Estimates, from a fitted model

compound | ML-estimated elastic constant C11 [gigapascals]
Mn0.9Ir0.1: 171
Zr0.9Sc0.1O1.9174: 364
Na0.7Ag0.3Br: 41.2
BiIr2: 277
Mo3C6.6Te0.4: 459
Ba3NaCr2Ag3O11: 95
Mg0.4Cd0.6O: 241
SmCr3(BO3)4: 359
CsKCd2F6: 108
Fe0.95Si0.05: 236
rhombohedral BaPtF6 (space group R-3): 59
RbTbTe2: 55
LiGe3: 88
FeRh1.97Pd0.03Se4: 104
PO2: 49.6
Na4CdF6: 85
Ni0.91Ru0.09: 281
Ce2Ti1.92Zr0.08O7: 289
F3LiMg: 144
Na0.1Li0.9Cl: 50
cubic ZnCl (space group F-43m): 32.4
Ca6MnC4O15: 137
Zr2TiWO8: 333
SbH3: 12.0
C0.95Ir0.25Rh0.75: 379
Ti0.49V0.51: 150
GdSbO4: 242
CN2Ni2Y: 311
Co2O3 (space group R-3c): 422
Ti1.62Ni0.38: 163
EuZrCrO6: 239
CeSc: 47.6